Estimates, from a fitted model

For each compound: ML-estimated transverse sound velocity [km/s]; ML-estimated thermal conductivity [W m⁻¹ K⁻¹]; ML-estimated formation enthalpy [eV/atom]; ML-estimated bulk modulus [GPa]
Te9Tl9SbSe4 1.1 0.290 -0.23 21.8
KTmO2 3.1 5.5 -3.1 88
MoC (molybdenum monocarbide) 5.1 130 -0.19 351
Ti2InC0.2N0.8 (P63/mmc) 3.7 16.8 -1.1 163
Cr2SiN 4.6 14.2 -0.49 195
Ni2Sb2ZnZr (F-43m) 2.6 3.08 -0.60 102
TlMn2S2 1.9 2.08 -0.79 40.9
Nb0.1005Ir0.5695S2 2.6 6.3 -0.49 63
Cu3GeC2 (P63/mmc) 2.9 15.7 0.44 109
K3TcI6Cl 1.2 0.52 -1.1 12.7
Ni0.15Fe0.85 3.0 68 0.00 146
K2Ni9Sb3P2 2.4 17.4 -0.40 84
Zr0.36W0.64 2.6 47.1 -0.05 217
TiGe0.0985B1.8715 7.1 63 -1.0 238
MnSiMg3 4.0 4.31 -0.16 67
Ba0.92Co4V8Sn4 2.9 4.04 -0.21 131
Fe2.682Al0.298O4 3.7 6.9 -1.9 191
Rb2AgCl3 1.5 0.58 -1.7 20.2
LaSi3 3.1 18.6 -0.51 79
AgYbTe2 1.6 0.80 -1.0 48.1
Cu2.93Ag0.07SbSe4 2.0 2.33 -0.22 62
CuAlS0.79Se1.21 2.7 2.32 -0.9 85
CdN14Si9Sr2 5.0 5.7 -1.2 171
FeBaSiO4 2.9 2.05 -2.8 87